formula; space group; system; theory; remark; result
a-Al2O3–MoRu interface; -; -; ML-r2SCAN; a learned potential made the glass; unrelaxed W_sep 2.08 J/m²
Ti2GeO2; Pnma, #62; -; ML-PBEsol; -; B0 150 GPa
InFeO2; R32; (0001) surface; ML-r2SCAN+rVV10; -; ionisation energy 4.66 eV
YIn3/Ge (100) interface; -; -; ML-r2SCAN with HSE06 band edges; this method failed a lab check; Schottky barrier to the conduction band 0.26 eV
Mn2P4Se3S9; P-4m2; -; ML-r2SCAN; -; ε∞ (r2SCAN) 5.28
Bi3SbTe6; R3m, #160; -; ML-r2SCAN+D4; -; B0 27.6 GPa
Si2MnSnO4; Pc, #7; -; ML-HSE06, on the structure from r2SCAN; -; ε∞ 4.12
copper; P6_3/mmc, #194; dilute Bi solute; ML-r2SCAN; -; solution energy E_sol (elemental solute reference) 1.86 eV
SrSn2O3; P2_1/c, #14; -; ML-r2SCAN; -; B0 29.6 GPa
CuThMoO6; P-31c; -; ML-r2SCAN+U; -; modulus of elasticity in shear 50 GPa
Fr2P3Cl2F3; I4/mcm, #140; -; ML-r2SCAN; -; static dielectric constant ε0 5.92
InAs/In0.875Al0.125As0.5Sb0.5 heterojunction on In0.75Al0.25As(001); -; -; ML-HSE06 + SOC; this method failed a lab check; band offset CBM(In0.875Al0.125As0.5Sb0.5) − CBM(InAs) 0.47 eV